Approximate values: calculated results with some random noise added.

The approximate HSE06 data give the shift of the band offsets (Si less Si0.75Ge0.25) for carbon occupying germanium or silicon sites at the interface of silicon grown on (001)-oriented Si0.75Ge0.25 (incorporated dose: 1.66x10^14 at/cm2) (remark: the alloy is an ordered stand-in) as 0.0 eV.
For reference, the approximate r²SCAN transition level above valence band (0/-1) for the Ta_Hf–H_i pair in ferroelectric orthorhombic HfO2 is about 4.1 eV.
According to approximate r²SCAN, the segregation energy (from the interior of GaAs) for interfacial S occupying As or P lattice sites in the In0.5Ga0.5P/GaAs(001) heterostructure (incorporated dose: 1.56x10^14 at/cm2) equals -0.2 eV.
For the transition level below conduction band (+1/0) for Fe on Ga's site next to Si on Ga's site in β-Ga2O3 (C2/m), the approximate HSE06 value is 1.01 eV.
Approximate r²SCAN puts the solute-vacancy binding energy (positive if they attract) for Ru migration by the vacancy mechanism in Ta (Im-3m, bcc, on Ta's site, paired with a vacancy of Ta) at about 0.2 eV.
The entry for a film of tetragonal La2O2Te (101) on cubic AlAs (110) records the approximate r2SCAN+rVV10 work of separation as about 0.48 J/m².
For β-Lu2Si2O7 (110)/hexagonal WS2 (0001), approximate r2SCAN+rVV10 with HSE06 band edges gives the conduction offset (film less substrate) as about 2.67 eV.
Our approximate r2SCAN with HSE06 band edges estimate of the electron barrier for the YSi/Si (111) interface, with segregated In (remark: this method failed its lab check) is 1.38 eV.
For reference, the approximate HSE06 binding energy (positive if they attract) (between neutral defects) for the Si_Al–Vac_Al pair in rhombohedral perovskite LaAlO3 (remark: the host may rearrange around Si_Al–v_Al(0)) is about 4.75 eV.
When monolayer GaTe on Ag(111) is treated with approximate r2SCAN+rVV10, the unrelaxed work of separation is about 0.38 J/m².
Our approximate r2SCAN+rVV10 with HSE06 band edges estimate of the hole barrier from the lower sheet into the upper for monolayer BiOCl stacked on monolayer MoSTe (remark: unreliable, as it has next to no gap; this method failed a lab check: barrier for holes) is about 3.0 eV.
Within approximate r2SCAN+rVV10 with HSE06 band edges, the valence offset (film less substrate) for rhombohedral GeTe (11-20)/cubic Xe (110) comes to 3.29 eV.
Modelling Ge on Zr's site next to Hf on Zr's site in monoclinic ZrO2 (P21/c) with approximate PBE0, one finds that the binding energy (positive if they attract) (Ge_Zr(+1) + Hf_Zr(0) → Ge_Zr–Hf_Zr(+1)) is about -0.28 eV.
